* AgGa₄Pt₃Sr₂ (P4̄m2, No. 115): ML-DFT (r2SCAN) mean sound velocity v_m 1.68 km/s
* InLa₂Pd₄Sb₃ (P4̄m2, No. 115): ML-DFT (r2SCAN) bare conduction-electron plasma energy E_p 3.98 eV
* Al₃Li₄NbO₈ (P3m1, No. 156): ML-r2SCAN+U speed of sound (transverse waves) 5.07 km/s
* Co3Pb4 (C2/m): ML-DFT (r2SCAN) slope of ln(magnetic moment) vs. ln(volume) 0.81